Neural-network predictions for materials that may not exist (not simulated directly).

We ran ML-r2SCAN on monoclinic Y2ScInO6 (No. 4) (T = 300 K) and found that its median phonon MFP for thermal transport is 42 nm. When orthorhombic PdSn4O10 (No. 31) (T = 300 K) is calculated with ML-r2SCAN, the median phonon MFP for thermal transport is 88 nm. We ran ML-r²SCAN+rVV10 on trigonal GaSiS3 (No. 162) (T = 300 K) and found that its median phonon MFP for thermal transport is 44 nm. We ran ML-r2SCAN on YZnB3O7 (Cmme) (at 300 K) and found that its median phonon MFP for thermal transport is 26.0 nm. We ran ML-r2SCAN on Mg3Hf2ZrN6 (C2/m) (at 300 K) and found that its median phonon MFP for thermal transport is 73 nm. When trigonal Tb2O2Te (No. 164) (T = 300 K) is calculated with ML-r2SCAN, the median phonon MFP for thermal transport is 33.6 nm. We ran ML-r²SCAN+U on trigonal CsCr3O8 (No. 147) (T = 300 K) and found that its median phonon MFP for thermal transport is 4.3 nm. When monoclinic Ba3CoScO6 (No. 15) (T = 300 K) is calculated with ML-r²SCAN+U, the median phonon MFP for thermal transport is 35.1 nm. When K2Zn(PO4)(OH) (P21/c) (at 300 K) is calculated with ML-r2SCAN, the median phonon MFP for thermal transport is 9.2 nm. When orthorhombic K5Y2Ho3Se10 (No. 38) (T = 300 K) is calculated with ML-r²SCAN+rVV10, the median phonon MFP for thermal transport is 21.7 nm. When monoclinic Rb2Lu2As3PO14 (No. 8) (T = 300 K) is calculated with ML-r2SCAN, the median phonon MFP for thermal transport is 5.5 nm. We ran ML-r2SCAN on triclinic VCu2As2S5 (No. 2) (T = 300 K) and found that its median phonon MFP for thermal transport is 40 nm. When tetragonal MgCdTiO4 (No. 91) (T = 300 K) is calculated with ML-r2SCAN, the median phonon MFP for thermal transport is 80 nm. When Pb4AsF10 (C2/m) (at 300 K) is calculated with ML-r²SCAN+U, the median phonon MFP for thermal transport is 4.7 nm. We ran ML-r²SCAN+rVV10 on CaMn2Zn4Te5S2 (Cc) (at 300 K) and found that its median phonon MFP for thermal transport is 53 nm. When cubic Cd2Zn2OF6 (No. 227) (T = 300 K) is calculated with ML-r2SCAN, the median phonon MFP for thermal transport is 27.7 nm.